Estimates from a network trained on simulations for possibly hypothetical materials (not first-principles results).

AgPSe in Pca21, No. 29
functional: ML-r2SCAN+rVV10
estimated direct gap Eg,dir with spin-orbit coupling included: 0.93 eV

Tl3TaSe2Te2 in Fmm2, No. 42
functional: ML-DFT-HSE06
estimated direct gap Eg,dir with spin-orbit coupling included: 1.80 eV

LiPaIr2S6 in R3, No. 146
functional: ML-r2SCAN+rVV10
estimated direct gap Eg,dir with spin-orbit coupling included: 1.06 eV

LiBiTe2 in R-3m
functional: ML-DFT-r2SCAN
estimated direct gap Eg,dir with spin-orbit coupling included: 0.62 eV